# Neural-network predictions for real and hypothetical materials (not first-principles results)

We ran ML-DFT (r2SCAN) on Y2O2(O2) (C2/m) and found that its formation energy per atom is -3.23 eV atom⁻¹.